crystal	space group	case	functional	remark	result
Sr2Mg2P3	C2/m	(10-1) surface, from the bulk band edges	ML-r2SCAN+rVV10	-	VBM depth below vacuum 3.26 eV
a-Si-Nb-Al-B-O-N (cation ratio Si:Nb:Al:B = 46:28:19:7, N/(N+O) = 0.49)	-	-	ML-r2SCAN+rVV10	a learned potential made the glass	dens. 3.64 g/cc